Surrogate-model predictions for materials that may not exist (not simulated directly):

| Crystal | Space group | Case | Method | Result |
|---|---|---|---|---|
| (101)-oriented Ta4Nb2C5 surface | C2/m, no. 12 | - | ML-RPBE | adsorption energy of N by RPBE -1.37 eV |
| (111)-oriented Ca4Cu2Ag5 surface | P2/m, no. 10 | - | an ML model of the study of adsorption in HSE06+D4 (starting from r2SCAN's structures) | adsorption energy of S by HSE06+D4 -2.36 eV |
| (113)-oriented Nb2CoRh5 surface | Amm2, no. 38 | - | ML-RPBE | adsorption energy of Cl by RPBE -1.59 eV |
| (10-10)-oriented Ta5PdSb3 surface | P63/mcm, no. 193 | - | ML-RPBE | adsorption energy of CO by RPBE -1.90 eV |
| (0001)-oriented AlHfVO6 surface | P312, no. 149 | - | ML-DFT (r2SCAN) | adsorption energy of H2O by r2SCAN -1.10 eV |
| (100)-oriented Sc2RhIn surface | Fm-3m, no. 225 | - | ML-DFT (r2SCAN) | adsorption energy of CH3 by r2SCAN 0.06 eV |
| (110)-oriented MgCuGe surface | I4/mmm, no. 139 | - | ML-RPBE | adsorption energy of N by RPBE 0.62 eV |
| (10-11)-oriented Sc4HgN3 surface | R-3m, no. 166 | - | an ML model of the study of adsorption in HSE06 (starting from r2SCAN's structures) | adsorption energy of O by HSE06 -2.43 eV |
| Ca2Co3Rh2B4 | Fmmm | (010) surface | ML-RPBE | adsorption energy of N by RPBE -1.03 eV |
| TbCoOH | P4/nmm | (001) surface | ML-RPBE | adsorption energy of O by RPBE -0.36 eV |
| (001)-oriented PtSn surface | C2/m, no. 12 | - | an ML model of the study of adsorption in HSE06+D4 (starting from r2SCAN's structures) | adsorption energy of H by HSE06+D4 -0.34 eV |
| (112)-oriented Ni6SbSi surface | P4/mmm, no. 123 | - | ML-RPBE | adsorption energy of N by RPBE 0.20 eV |
| (20-1)-oriented GaTaO4 surface | C2/m, no. 12 | - | an ML model of the study of adsorption in HSE06+D4 (starting from r2SCAN+rVV10's structures) | adsorption energy of O by HSE06+D4 3.36 eV |
| (110)-oriented TiMoMn2 surface | Fm-3m, no. 225 | - | ML-DFT (r2SCAN) | adsorption energy of NH3 by r2SCAN -1.19 eV |
| (010)-oriented MgMnB surface | Cmcm, no. 63 | - | ML-RPBE | adsorption energy of C by RPBE 2.79 eV |
| (310)-oriented Sc3Ir surface | Pm-3m, no. 221 | - | ML-DFT (r2SCAN) | adsorption energy of S by r2SCAN -3.88 eV |